ML-r2SCAN meta-GGA predicts that ThNaAsO [P4/nmm] has a K/μ of 1.68.
ML-r2SCAN meta-GGA gives W2GeNiP3 [Cmcm] a K/μ of 1.64.
ML-r2SCAN+rVV10 predicts that Zn2P2Se6 (zinc phosphorus triselenide) [P2_1/c] has a K/μ of 1.77.
ML-r2SCAN meta-GGA predicts that Ba2AgMgSn2 [P-6m2] has a K/μ of 1.71.